| Formula | Space group | Theory | Remark | Result |
|---|---|---|---|---|
| Mg6CoVO8 | P4/mmm, #123 | ML-r²SCAN+U | - | m_h 3.7 m0 |
| Co4Rh3Pt2 | C2/m, #12 | ML-DFT (r2SCAN) | - | Drude plasma frequency 4.86 eV |
| BaMg2In6O12 | P-6, #174 | ML-DFT (r2SCAN) | - | effective mass of electrons 0.28 m0 |
| Mo(110) bonded to TiB(210) | - | ML-r²SCAN+rVV10 | this method failed a lab check | interface separation energy 4.81 J/m2 |